Machine-learning estimates, not calculations

CaCO₃(101̄4) (calcite type) covered by Hf(0001) by ML-estimated r²SCAN+rVV10 (remark: this method failed a lab check: a work of adhesion's change between two substrates) => work of separation 1.03 J/m²
Ca(111) on Pd2Si(0001) (Fe2P structure) by ML-estimated r²SCAN+rVV10 (remark: this method has passed no lab check, and failed one on pairs that react) => work of separation 2.25 J/m²
YSi₂(101̄0) [P6/mmm]/TlInS₂(0001) [P6₃/mmc] junction by ML-estimated r²SCAN+rVV10 (remark: this method failed a lab check: work of separation) => work of separation 0.36 J/m²
CrO₂(110) [P4₂/mnm]/MgF₂(101) [P4₂/mnm] junction by ML-estimated r²SCAN+rVV10 (remark: this method failed a lab check: work of separation) => work of separation 0.87 J/m²